Compound, Space group, Case, Method, Remark, Result
ML MoTe₂ channel with a Zr₀.₆Nb₀.₄O₂.₂ dielectric, -, -, ML-r2SCAN with hybrid band edges, a learned potential made the glass; this method failed a lab check, electron barrier 0.41 eV
BaYAgS₃, "C2/m, No. 12", -, ML-r2SCAN+rVV10, -, bulk modulus 62 GPa
RhIrP, "P4/nmm, No. 129", (100)-oriented surface, ML-r2SCAN, -, work function 4.92 eV
R3̄m Ba₃As₂O₈ (011̄2) contacted by Fm3̄m Pt (111), -, -, ML-r2SCAN+rVV10 with HSE06 band edges, this method failed a lab check, electron barrier 3.11 eV
AlAg2Sn, I-4m2, -, ML-r2SCAN, -, phonon-limited resistivity at 300 K 11.6 μΩ cm
Fm-3m CsH(110) on I4/mmm Ba2SnO4(001), -, -, ML-r2SCAN+rVV10, this method failed a lab check, work of separation 0.45 J/m²
LiSr2CuAs2, P-6m2, (10-13) surface, ML-r2SCAN+rVV10, -, surface energy 0.96 J/m2
NaHfInCu₄S₆, "I4̄2d, No. 122", "neutral V_S center, S-rich", ML-r2SCAN, -, defect formation energy 2.76 eV
Co₃Si₅P, "P3̄m1, No. 164", -, "ML-r2SCAN, quasi-harmonic to first order", -, mean linear thermal expansion at 300 K by r2SCAN 8.2 10⁻⁶/K
I4̄2d CuGaS₂ (101)/R3̄m MgCN₂ (112̄0) junction, -, -, ML-r2SCAN+rVV10 with HSE06 band edges, -, valence offset (film less substrate) 1.40 eV
P₁₅H₁₃Br₂CoN₅Se, "P1̄, No. 2", -, ML-r2SCAN+rVV10, -, energy of formation -0.24 eV/atom
"Pm3̄m Ba₃SnO (110) on top of P6₃mc GaN (0001)B, fit 4", -, -, ML-r2SCAN+rVV10, this method failed a lab check, work of separation 1.58 J/m²
SrMg3Fe, P21/m, (001) surface, ML-r2SCAN, -, work function 3.00 eV
Na₂Au₂P₂Se₆, "C2/m, No. 12", (100)-oriented surface, ML-r2SCAN+rVV10, -, surface energy 0.25 J/m2
"amorphous tungsten-indium-antimony-tellurium (27 at.% W, 22 at.% In, 11 at.% Sb and 40 at.% Te)", -, -, ML-r2SCAN+rVV10, a learned potential made the glass, Young's modulus 41.1 GPa
Sb₂Te₂S, "R3̄m, No. 166", S_Sb center, ML-HSE06, further charges may be stable, transition level above valence band (+1/0) 0.07 eV
ZnBeSi₂N₄, "Pc, No. 7", (011)-oriented surface, ML-r2SCAN, -, ionization energy 5.43 eV
A-type Nd₂O₃, -, (101̄0)-oriented surface, ML-r2SCAN, 4f levels left out, ionization energy 4.96 eV
Si₂₅.₆₉Al₅.₉B₂.₄₃Hf₀.₆₉O₆₅.₂₈ glass, -, -, ML-r2SCAN with HSE06's shift, a learned potential made the glass; this method failed a lab check, estimated Tauc gap 6.91 eV
Si₀.₆₂₅Ge₀.₃₄₃₇₅Sn₀.₀₃₁₂₅/Ge₀.₉₆₈₇₅C₀.₀₃₁₂₅ on Ge(001), -, -, ML-HSE06 + spin-orbit coupling, this method failed a lab check, electron barrier from the first layer into the second 0.42 eV
Ba₃(BO₃)₂, "R3̄c, No. 167", -, ML-r2SCAN, -, hole mass 3.4 m_e
Fm3̄m SrSe (100)/P2₁3 RuGe (100) junction, -, -, ML-r2SCAN+rVV10 with HSE06 band edges, -, valence offset (film less substrate) -1.26 eV
CsFeSiGeO₆, "Pbam, No. 55", -, ML-r2SCAN, -, mean electron mass 26.8 m_e
P2/c YTaO4(001) on I4/mmm Na2HgO2(001), -, -, ML-r2SCAN+rVV10, this method failed a lab check, work of separation 0.67 J/m²